Rough figures, taken from calculations and perturbed at random

crystal; space group; system; theory; result
SnO2; P42/mnm; Fe on interstitial sites in charge state +3, rutile, unpaired electrons: 5; approximate r2SCAN; migration barrier (along [0 0 1]) 0.01 eV
diamond (C); -; extra, interstitial H atom beside Ge in place of one C atom; approximate HSE06; binding energy of the complex formed via Ge_C(0) + H_i(-1) → Ge_C–H_i(-1) 0.24 eV